Ca2Al10Ga3AgRu5 (space group P4mm) by ML-DFT-r2SCAN -> width of the hyperbolic region 0.00 eV
Hf$_{2}$CuP (space group P2$_{1}$/m, No. 11) by ML-DFT-r2SCAN -> width of the hyperbolic region 0.00 eV
Pd$_{3}$PtB (space group C2/m, No. 12) by ML-DFT-r2SCAN -> width of the hyperbolic region 0.00 eV
MgNi4Ga2 (space group P42/mnm) by ML-DFT-r2SCAN -> width of the hyperbolic region 0.00 eV
Zr$_{4}$Ni$_{5}$Ag (space group P4/mmm, No. 123) by ML-DFT-r2SCAN -> width of the hyperbolic region 0.00 eV
Sc$_{13}$VZn$_{3}$Ni$_{3}$Pt$_{6}$Au$_{6}$ (space group Cmmm, No. 65) by ML-DFT-r2SCAN -> width of the hyperbolic region 0.00 eV
Ca$_{2}$Rh$_{4}$GaAs$_{3}$ (space group P-4m2, No. 115) by ML-DFT-r2SCAN -> width of the hyperbolic region 0.00 eV
Ba$_{40}$Al$_{2}$Ag$_{6}$Sn$_{3}$Ir$_{4}$ (space group Fdd2, No. 43) by ML-DFT-r2SCAN -> width of the hyperbolic region 0.00 eV
Ba$_{3}$Pt$_{3}$Pd$_{8}$ (space group Immm, No. 71) by ML-DFT-r2SCAN -> width of the hyperbolic region 0.00 eV
Ca$_{2}$MgBi (space group P4/mmm, No. 123) by ML-r2SCAN+rVV10 -> width of the hyperbolic region 0.05 eV
HoMg$_{7}$ (space group I4/mmm, No. 139) by ML-DFT-r2SCAN -> width of the hyperbolic region 0.00 eV
Mn$_{2}$Pd$_{4}$AlGa (space group R-3m, No. 166) by ML-DFT-r2SCAN -> width of the hyperbolic region 0.00 eV